compound & space group & method & resistivity times mean free path along best axis [×10⁻¹⁶ Ω m²] \\
\hline
EuSc3Al2TeAs4 & P42/nnm & ML-r²SCAN & 46.0 \\
MnCoPd2 & Imm2, orthorhombic & ML-r²SCAN & 11.1 \\
Ti3Nb3Si4Ni8Ge4 & R3, rhombohedral & ML-r²SCAN & 29.4 \\
Ga4Co11Ge3Ir3 & I-4m2, tetragonal & ML-r²SCAN & 13.3 \\
Zn2Al5 & C2/c, monoclinic & ML-r²SCAN & 6.50 \\
Ta5NbC6 & C2/m & ML-r²SCAN & 8.0 \\
Ce2Mg6Zn2Sn3Ge3 & R32 & ML-r²SCAN & 84 \\
Sc5Nb16Ge2Pd2 & Amm2, orthorhombic & ML-r²SCAN & 12.3 \\